Estimates, from a fitted model

For each compound: ML-estimated Young's modulus [GPa]; ML-estimated formation enthalpy [eV/atom]; ML-estimated room-temperature thermal conductivity [W/(m K)]; ML-estimated bulk modulus [GPa]
La₀.₉₅Er₀.₀₅Ni₅ is 162 -0.27 33.0 134
K7Zn19As12P3 is 64 -0.45 1.67 41.4
TmCoSb is 136 -0.74 2.38 106
CaSm₂Ga₂O₇ is 179 -3.13 2.61 153
YPrNi₇ is 144 -0.32 15.0 129
Si₂Ni₅ (space group P6₃cm) is 200 -0.47 22.1 198
Ta₇Mn₆ is 279 -0.17 27.6 203
Ti₀.₅₄Ta₀.₃₆₁Nb₀.₀₁₉V₀.₀₈C is 500 -0.87 20.9 279
Ru₂AlTe₂ is 102 -0.44 7.8 95
Cr2C is 334 -0.16 10.1 242
Ti₃Si₂Ge is 237 -0.75 10.9 142
H3Al5 is 78 0.02 51 58
Ti₃Al₁.₁C₁.₇₂₈N₀.₀₇₂ is 291 -0.83 31.0 160
Fe₃.₁₁Ge₀.₈₉N₀.₈₆ is 198 -0.13 7.5 180
Fe₀.₉₈Mn₀.₀₂ is 206 0.02 64 158
Ta0.6Fe0.4 is 264 -0.12 9.3 239
Te₁₉Ge₁₂ is 27.0 -0.12 2.81 21.1
Na₆Ca₆Zr₄Ge₂Se₂₁ is 44.5 -1.55 0.86 32.3
Al2Re is 295 -0.40 30.6 180
TiAl₀.₇₂₇₅N₀.₂₄₂₅ is 225 -0.80 14.5 137
Ag1.9Li0.1O is 37.5 -0.23 1.26 78
Hf₀.₃₆Ni₂Sn₂.₆₄ is 145 -0.34 21.3 123
CrN₀.₈₇₃C₀.₀₉₇ is 421 -0.61 8.6 275
Ni₀.₈Co₀.₂ is 229 -0.03 124 189
Cd₃Nb₂O₈ is 108 -2.20 2.42 122
TiMnNb is 158 -0.13 17.4 169
Pb₀.₉₂Sn₀.₀₈ (space group Fm3̄m) is 28.4 -0.03 17.2 41.6
Hf5In3C is 176 -0.54 14.7 121
Ba2Hf2SiO8 is 160 -3.60 1.98 129
Fe2.35Pb2.65Tm12 (space group I4/mmm) is 83 -0.37 1.07 61
Gd₅Al₁₂Co₄Si₆Rh₅ is 194 -0.79 8.3 127
Ag₂Pt₂O₅ is 80 -0.44 5.2 122